Estimates, from a fitted model

For each compound: ML-estimated a-axis lattice constant [Å]; ML-estimated thermal conductivity k [W/(cm K)]; ML-estimated volume per atom [Å³]; ML-estimated formation enthalpy [eV/at.]; ML-estimated bulk modulus [GPa]
YMgCo (P-62m, #189) is 7.2, 0.087, 21.0, -0.17, 58
Ba2K2C6S6N6O3 (P63cm, #185) is 9.4, 0.0140, 22.1, -0.63, 14.3
Mg2YbAs2 (P-3m1, #164) is 4.34, 0.0357, 23.1, -1.1, 55
Ba1.7Sr0.3SiS2Se2 (I4/mmm, #139) is 8.7, 0.0080, 27.9, -1.8, 35.4
TcLa3Dy3 (I4132, #214) is 12.8, 0.0077, 31.3, -0.10, 41.7
Al0.24Pb0.16Sn0.4In0.2Te (Fm-3m, #225) is 8.5, 0.0052, 30.9, -0.40, 32.7
Gd0.25Pr0.75OF (R-3m, #166) is 4.13, 0.0276, 14.70, -4.1, 124
AgMo6Se8 (R-3, #148) is 9.8, 0.0159, 20.4, -0.52, 61
BaBi2Nb5 (I4/mcm) is 8.3, 0.0470, 22.4, -0.22, 93
DyFe0.5Mn1.5 (Fd-3m) is 7.1, 0.0227, 17.98, -0.13, 78
PdSe0.9Te1.1 (P-3m1, #164) is 3.85, 0.163, 22.0, -0.30, 68
Ti4LaSr2AgO12 (I4/mcm, #140) is 4.94, 0.0167, 12.01, -3.2, 160
LuFe2Ga2 (I4/mmm) is 4.44, 0.116, 15.91, -0.37, 104
Ga11VLu (I4/mmm, #139) is 10.9, 0.136, 17.54, -0.24, 82
Nb3Rh0.8Co0.2 (Pm-3n) is 5.30, 0.175, 16.70, -0.25, 220
YOBr (P4/nmm) is 3.86, 0.0387, 20.1, -3.3, 44.3